Estimated by a model fitted to DFT

When Ti migration by the interstitial mechanism in SiC [F-43m] (3C, charge +1) is calculated with ML-r2SCAN, the migration barrier is 2.46 eV.